Machine-learning estimates, not calculations

At the ML-r²SCAN level, interstitial molybdenum diffusion in InGaAs2 (indium gallium arsenide) [P-4m2, tetragonal] (ordered zinc-blende, 3+ charge state) shows a migration barrier of 1.25 eV.